Surrogate-model predictions

With ML-estimated HSE06, we obtain for a boron-on-silicon substitution adjacent to an aluminum-on-carbon substitution (B_Si–Al_C) in 3C-SiC (space group F-43m) a pairing energy (Al_C (q = +1) + B_Si (q = 0) -> (Al_C–B_Si) (q = +1), positive = bound) of 2.75 eV. With surrogate HSE06, we obtain for a silicon-on-oxygen substitution adjacent to a sodium-on-hafnium substitution (Si_O–Na_Hf) in monoclinic HfO2 a pairing energy (Na_Hf (q = -1) + Si_O (q = +6) -> (Na_Hf–Si_O) (q = +5), positive = bound) of 4.69 eV.